Formula & Functional & Gibbs energy of GB segregation [eV] \\
\hline
Ca in Mo at 700 K & ML-r²SCAN & -1.45 \\
Sr in Ru at 500 K & ML-r²SCAN & -1.68 \\